Surrogate-model predictions

At the estimated HSE06 level, the Cl_i–C_i center in AlN shows an association energy for neutral pair from neutral constituents (energy cost of separating the pair) of 1.9 eV.
According to surrogate HSE06, Zr migration by the interstitial mechanism in SiO2 (P3221) (α-quartz, charge 0) has a migration barrier of 0.68 eV.
At the ML-HSE06 level, the Hf_Ga–C_Ga center in GaN shows an association energy for C_Ga (q = +1) + Hf_Ga (q = +1) + e⁻ ⇌ (C_Ga–Hf_Ga) (q = +1) (energy cost of separating the pair) of 0.55 eV.
At the surrogate HSE06 level, Cd on Hf's site next to P on Hf's site in HfSiO4 (I41/amd) shows an association energy for Cd_Hf (q = 0) + P_Hf (q = +1) ⇌ (Cd_Hf–P_Hf) (q = +1) (energy cost of separating the pair) of 0.58 eV.
According to estimated r²SCAN, Cr migration by the interstitial mechanism in ZrO2 (P42/nmc) (tetragonal, charge +2) has a migration barrier of 2.25 eV.
According to ML-predicted HSE06, the F_As–Cu_Ga center in AsGa has an association energy for p-type limit, E_F = E_v (energy cost of separating the pair) of 1.27 eV.
According to ML-predicted HSE06, the Sr_Mo–F_S center in 2H-MoS2 (remark: shallow levels aren't counted) has a (-/2-) level relative to the valence band maximum of 1.38 eV.
At the ML-estimated HSE06 level, vanadium incorporated on the Si sublattice neighboring Be incorporated on the C sublattice in 4H-CSi shows an association energy for Be_C (q = -1) + vanadium_Si (q = 0) ⇌ (Be_C–vanadium_Si) (q = -1) (energy cost of separating the pair) of 1.69 eV.
According to ML-predicted HSE06, the Ni_i–Si_In center in bixbyite In2O3 has an association energy for Si_In (q = +1) + Ni_i (q = 0) ⇌ (Si_In–Ni_i) (q = +1) (energy cost of separating the pair) of 0.65 eV.
According to ML-predicted HSE06, the F_i–Nb_B center in hexagonal BN has an association energy for Nb_B (q = +1) + F_i (q = -1) ⇌ (Nb_B–F_i) (q = 0) (energy cost of separating the pair) of 2.43 eV.
At the estimated HSE06 level, Fe on Al's site next to Fe on Al's site in alpha-Al2O3 (R-3c) (remark: shallow levels aren't counted) shows a (0/-) level relative to the valence band maximum of 4.16 eV.
According to ML-HSE06, an interstitial vanadium atom neighboring an interstitial Mn atom in polar orthorhombic HfO2 (Pca2_1) has an association energy for n-type limit, E_F = E_c (energy cost of separating the pair) of -0.23 eV.
At the estimated HSE06 level, the F_i–In_Ca center in alpha-CaF2 shows an association energy for n-type limit, E_F = E_c (energy cost of separating the pair) of -0.2 eV.
According to surrogate HSE06, the Va_Sc–Mg_Sc center in cubic O3Sc2 has an association energy for Mg_Sc (q = -1) + Va_Sc (q = 0) ⇌ (Mg_Sc–Va_Sc) (q = -1) (energy cost of separating the pair) of 0.29 eV.
At the ML-estimated HSE06 level, the Va_O–W_Ge center in alpha-quartz GeO2 (remark: shallow levels aren't counted) shows a (+/0) level relative to the valence band maximum of 3.72 eV.
According to estimated r²SCAN, B migration by the interstitial mechanism in WSe2 (P63/mmc) (bulk 2H, charge -1) has a migration barrier of 1.28 eV.
According to estimated HSE06, the Cu_i–Te_P center in GaP (remark: shallow levels aren't counted) has a (2+/0) level relative to the valence band maximum of 1.47 eV.
At the ML-HSE06 level, the K_i–Ni_Si center in Si shows an association energy for Ni_Si (q = -1) + K_i (q = +1) ⇌ (Ni_Si–K_i) (q = 0) (energy cost of separating the pair) of 0.63 eV.
At the surrogate HSE06 level, Ag on B's site next to a vacancy of B in cubic BAs (F-43m) shows an association energy for neutral pair from neutral constituents (energy cost of separating the pair) of 1.65 eV.
According to ML-predicted HSE06, the H_i–C_O center in ceria (CeO2) (Fm-3m) (remark: shallow levels aren't counted) has a (7+/5+) level relative to the valence band maximum of 1.65 eV.
According to ML-estimated HSE06, Ba on In's site next to C on As's site in CuAu-I ordered InGaAs2 (P-4m2) (an ordered alloy) has an association energy for Ba_In (q = +1) + C_As (q = -1) ⇌ (Ba_In–C_As) (q = 0) (energy cost of separating the pair) of 0.71 eV.
According to ML-predicted HSE06, the Mn_i–Cd_Zr center in HfO4Zr (Pc) (ordered alloy phase) (remark: shallow levels aren't counted) has a (3+/2+) level relative to the valence band maximum of 1.08 eV.
According to ML-predicted HSE06, Si migration by the interstitial mechanism in ZnTe (F-43m) (zinc-blende, charge +2) has a migration barrier of 0.77 eV.
At the ML-predicted HSE06 level, Sr on Ga's site next to interstitial N in β-Ga2O3 (C2/m) (remark: shallow levels aren't counted) shows a (0/-) level relative to the valence band maximum of 2.84 eV.
According to ML-predicted HSE06, the Mo_Ti–Mg_Ti center in anatase (O2Ti) has an association energy for neutral pair from neutral constituents (energy cost of separating the pair) of 4.54 eV.
According to estimated HSE06, the Mn_Ga–C_Ga center in GaSb (remark: shallow levels aren't counted) has a (+/0) level relative to the valence band maximum of 0 eV.
At the ML-estimated HSE06 level, the Li_Sn–Ga_Sn center in rutile O2Sn (P4_2/mnm) shows an association energy for n-type limit, E_F = E_c (energy cost of separating the pair) of -1.1 eV.